Values estimated by a neural network for real and hypothetical materials (not calculations)

crystal, theory, remark, threshold voltage shift ΔVth [V]
"SiO2/HfO2 (amorphous, oxide dipole layer with Pa/Mg = 75/25)", ML-r2SCAN meta-GGA, a learned potential made the glass; this method failed a lab check; the HfO2 is largely crystalline, -0.20